Surrogate-model predictions

Q: What does ML-predicted r2SCAN+rVV10 give for a C2/m Nb₂Se(100)/Cmcm TlI(010) stack (remark: this method failed a lab check: work of separation)?
A: The work of separation is 0.7 J/m².

Q: What does ML-predicted r2SCAN+rVV10 give for a P4₂/mmc PtS(101)/Fm-3m RbI(110) stack?
A: The work of separation is 0.7 J/m².

Task: estimate the ML-predicted r2SCAN+rVV10 result for an I4/mmm In(101)/Pm-3m TmMg(100) stack.
Answer: work of separation 2.3 J/m²

Q: What does ML-predicted r2SCAN+rVV10 give for Pm-3m MgAu(100) on Fm-3m Al(110)?
A: The work of separation is 2.3 J/m².

Q: What does ML-predicted r2SCAN+rVV10 give for a Pnma Co₂Si(101)/Im-3m Cr(110) stack?
A: The work of separation is 4.8 J/m².

Q: What does ML-predicted r2SCAN+rVV10 give for a P6₃/mmc Ru(10-10)/R-3c AlF₃(11-20) stack (remark: this method failed a lab check: work of separation)?
A: The work of separation is 0.6 J/m².

Q: What does ML-predicted r2SCAN+rVV10 give for Fm-3m Ag(100) on I4/mmm Ca4Bi2O(001) (remark: this method failed a lab check: work of separation)?
A: The work of separation is 1 J/m².

Q: What does ML-predicted r2SCAN+rVV10 give for a Fd-3m Si(100)/P-43m Cu₃VSe₄(100) stack?
A: The work of separation is 1.1 J/m².

Task: estimate the ML-predicted r2SCAN+rVV10 result for a Fm-3m Co(110)/Pnma ScAlO₃(100) stack (remark: this method failed a lab check: work of separation).
Answer: work of separation 2 J/m²

Task: estimate the ML-predicted r2SCAN+rVV10 result for a Fm-3m VH₂(111)/Fm-3m Ir₂P(111) stack.
Answer: work of separation 2.8 J/m²

Task: estimate the ML-predicted r2SCAN+rVV10 result for a P6₃/mmc Ru(10-10)/P4/mbm Nb₃B₂(110) stack.
Answer: work of separation 5.7 J/m²

Q: What does ML-predicted r2SCAN+rVV10 give for PbO(001) covered by Nb(110) (remark: this method failed a lab check: a work of adhesion's change between two substrates)?
A: The work of separation is 0.7 J/m².

Task: estimate the ML-predicted r2SCAN+rVV10 result for Mo₂C(110) covered by CoAl(110) (remark: this method has passed no lab check, and failed one on pairs that react).
Answer: work of separation 3.9 J/m²

Task: estimate the ML-predicted r2SCAN+rVV10 result for Ni₂B(112) covered by Hf(0001) (remark: this method has passed no lab check, and failed one on pairs that react).
Answer: work of separation 5 J/m²

Q: What does ML-predicted r2SCAN+rVV10 give for an I-4 ZnIn₂Te₄(100)/I4/mmm K₂UO₄(001) stack?
A: The work of separation is 0.2 J/m².

Q: What does ML-predicted r2SCAN+rVV10 give for a P-3m1 Ba₅Ta₄O₁₅(0001)/R-3 CaPdF₆(01-12) stack?
A: The work of separation is 0.6 J/m².